compound  symmetry  case  theory  remark  result
Cu2MgSiTe4  I-42m, tetragonal  iron-for-magnesium substitution (Fe_Mg)  ML-r2SCAN+rVV10 with HSE06 band edges  further charges may be stable  transition level above valence band (0/-1) 1.35 eV
amorphous Al0.94B0.06Ox  -  -  ML-r2SCAN+rVV10  a learned potential made the glass  Young's modulus 159 GPa
Mg-Nb-In-Fe compound Mg5NbIn8Fe  P-3m1, trigonal  -  ML-r2SCAN  -  energy of formation -0.03 eV/atom
Ba2NiRhO6 (barium nickel rhodium oxide)  Fm-3m, cubic  -  ML-HSE06  -  energy of formation -1.69 eV/atom
Fm-3m MgS (100) on top of Fm-3m Li2S (110)  -  -  ML-r2SCAN+rVV10 with HSE06 band edges  -  valence offset (film less substrate) 0.04 eV
Mg2CdBeS4 (magnesium cadmium beryllium sulfide)  I-42m, tetragonal  -  ML-DD-RSH-CAM with spin-orbit coupling  -  estimated band gap 4.66 eV
Na3Cd2PaS6 (sodium cadmium protactinium sulfide)  C2/m, monoclinic  -  ML-r2SCAN  -  energy of formation -1.39 eV/atom
Y2GeO4F2  Pnma  at 300 K  ML-r2SCAN  -  isotopically pure lattice thermal conductivity 5.8 W/(m K)
amorphous Hf0.53Zr0.36Ti0.07Al0.04O1.98  -  -  ML-r2SCAN+rVV10  a learned potential made the glass  density 7.49 g/cm³
BaPd2Sb2 (barium palladium antimonide)  I4/mmm, tetragonal  (301) slab  ML-r2SCAN  -  work function 3.53 eV
K  R-3m, rhombohedral  dilute-limit Bi incorporation  ML-r2SCAN+rVV10  -  heat of solution from its element -0.66 eV
Sc6Ge2SiS3  C2/m, monoclinic  -  ML-r2SCAN  -  energy of formation -1.48 eV/atom
ZrHGe  I4_1/amd, tetragonal  (001) slab  ML-r2SCAN  -  surface energy 1.18 J/m2
Be in Pd at 400 K  -  -  ML-r2SCAN  -  free energy of segregation to grain boundaries -0.55 eV
PbSn7S8 (lead tin sulfide)  R3, rhombohedral  neutral tin-site vacancy (V_Sn), Sn-rich  ML-r2SCAN+rVV10  -  defect formation energy 1.68 eV
amorphous SnxZr1−xO2 (x = 0.6) in contact with SiGe  -  -  ML-r2SCAN with hybrid band edges  a learned potential made the glass; this method failed a lab check  electron barrier -0.11 eV
amorphous Si84Al12Y4 oxynitride with 58% N  -  -  ML-r2SCAN with HSE06's shift  a learned potential made the glass; this method failed a lab check  estimated Tauc gap 4.87 eV
amorphous La0.38Pb0.3Ti0.26Sc0.06O1.48  -  -  ML-r2SCAN  a learned potential made the glass  static dielectric constant 22.8
amorphous La64Zn26B10 oxynitride with 60% N  -  -  ML-r2SCAN+rVV10  a learned potential made the glass  formation energy -1.98 eV/atom
amorphous ZrO2 with a GaTi metal gate, with 7 O/nm² at the interface  -  -  ML-r2SCAN  a learned potential made the glass; this method failed a lab check  effective work function 3.99 eV
MoRu on amorphous Al2O3  -  -  ML-r2SCAN  a learned potential made the glass  unrelaxed work of separation 2.08 J/m²
Ti (0001)/ScPO4 (100) (zircon structure)  -  -  ML-r2SCAN+rVV10 with HSE06 band edges  -  electron barrier 1.77 eV
ordered Ba0.5Ca0.5CrAs  P4/nmm, tetragonal  arsenic–chromium anti-site defect pair, charge: 0  ML-r2SCAN  -  energy to exchange two nearby atoms 3.86 eV
Li2Cr2O7 (lithium chromium oxide)  C2/c, monoclinic  -  ML-r2SCAN  -  shear modulus 17.1 GPa
Mg3Ta4O12H2  C2/c  (010) surface  ML-r2SCAN  -  ionization energy 6.02 eV
BiZr7W16O64 (bismuth zirconium tungsten oxide)  P1, triclinic  -  ML-r2SCAN  -  electronic permittivity 3.63
Ge/Al0.0625Ga0.9375As0.8125P0.1875, coherently strained to (001)-oriented Ge  -  -  ML-HSE06 + SOC  this method failed a lab check  hole barrier from the first layer into the second 0.62 eV
AgCd2GaTe4 (silver cadmium gallium telluride)  I-42m, tetragonal  -  ML-r2SCAN+rVV10  -  shear modulus 15.1 GPa
In0.75Ga0.25As0.75Sb0.25/In0.4375Al0.5625As0.375P0.625, coherently strained to (001)-oriented InP  -  -  ML-HSE06 + SOC  this method failed a lab check  electron barrier from the first layer into the second 0.74 eV
Rb2NbO3F  P2_1/m, monoclinic  -  ML-GW (G0W0@r2SCAN)  -  estimated band gap 5.38 eV
Cu3SO4  C2/m, monoclinic  (20-1) slab  ML-r2SCAN  -  surface energy 0.25 J/m2
Mn-V-In compound Mn2VIn  Fm-3m, cubic  indium–vanadium anti-site defect pair, charge: 0  ML-r2SCAN  -  energy to exchange two nearby atoms 0.28 eV